Estimates for ideal, clean interfaces

According to estimated r2SCAN+rVV10, orthorhombic CuTe(001) on a tetragonal Zr$_{2}$Ni(110) substrate has a work of separation of 2.14 J m⁻².